ML estimates for known or invented materials

We ran ML-HSE06 + spin-orbit coupling on the In0.75Ga0.25As0.8125Sb0.1875/MgS1−xSex (x = 0.5625) interface, strained to GaSb (110) (remark: this method failed a lab check) and found that its CBO (MgS0.4375Se0.5625 − In0.75Ga0.25As0.8125Sb0.1875) is 1.08 eV.

When CaHoRh2Ge2 (P-3m1) is calculated with ML-DFT-PBEsol, the formation energy from the elements is -0.84 eV/atom.

We ran ML-r²SCAN+rVV10 on a (01-15) slab of Li3CaGe4 (R-3m) and found that its surface energy σ is 0.73 J/m2.

We ran ML-GW (G₀W₀@r²SCAN) on gadolinium fluoride sulfate (P2_1/c) and found that its estimated E_gap is 9.18 eV.